Machine-learning estimates, not calculations

Crystal & Functional & Remark & Work of separation [J/m²] \\
\hline
D03 LaMg$_{3}$ (100) deposited on cubic SrPd$_{2}$ (100) & estimated r2SCAN+rVV10 & - & 2.53 \\
P6/mmm SrPd5(10-10) on Im-3m Ta(110) & estimated r2SCAN+rVV10 & - & 4.74 \\
tetragonal TaMoN (001) deposited on hexagonal VB$_{2}$ (10$\bar{1}$2) & estimated r2SCAN+rVV10 & - & 3.37 \\
monoclinic HfS$_{3}$ (001) deposited on rhombohedral MgTiO$_{3}$ (01$\bar{1}$2) & estimated r2SCAN+rVV10 & - & 0.39 \\
CaF2-type NiSi$_{2}$ (110) deposited on pyrite-type PdSb$_{2}$ (110) & estimated r2SCAN+rVV10 & - & 1.87 \\
R-3m Ti8C5(01-12) on F-43m LuNiSb(100) & estimated r2SCAN+rVV10 & this method failed a lab check: work of separation & 2.42 \\
rhombohedral RbDyO$_{2}$ (10$\bar{1}$4) deposited on rhombohedral BaGeF$_{6}$ (10$\bar{1}$0) & estimated r2SCAN+rVV10 & - & 0.69 \\
I4/mcm Ta2B(211) on P4/nmm BaZrN2(001) & estimated r2SCAN+rVV10 & this method failed a lab check: work of separation & 1.6 \\
tetragonal TiGa$_{3}$ (112) deposited on monoclinic Pd$_{5}$B$_{2}$ (100) & estimated r2SCAN+rVV10 & - & 3.27 \\
oP$_{10}$-CrB$_{4}$ (100) deposited on monoclinic Sr$_{2}$Ru$_{3}$O$_{10}$ (10$\bar{1}$) & estimated r2SCAN+rVV10 & - & 4.8 \\
full-Heusler Co$_{2}$FeAl (111) deposited on cubic KMgF$_{3}$ (100) & estimated r2SCAN+rVV10 & this method failed a lab check: work of separation & 0.54 \\
tetragonal TiAl (110) deposited on tetragonal Zr$_{3}$Ge (100) & estimated r2SCAN+rVV10 & - & 3.03 \\
Pm-3m Ca3BiN(100) on Fm-3m Ar(111) & estimated r2SCAN+rVV10 & - & 0.13 \\
hexagonal MnSb (10$\bar{1}$0) deposited on L12 ScRh$_{3}$ (100) & estimated r2SCAN+rVV10 & - & 3.23 \\
Fe (110) bonded to rhombohedral perovskite-structured LaAlO$_{3}$ (11$\bar{2}$0) & estimated r2SCAN+rVV10 & this method failed a lab check: a work of adhesion's change between two substrates & 1.51 \\
hexagonal TaB$_{2}$ (0001) deposited on tetragonal Sr$_{2}$TiO$_{4}$ (001) & estimated r2SCAN+rVV10 & this method failed a lab check: work of separation & 1.37 \\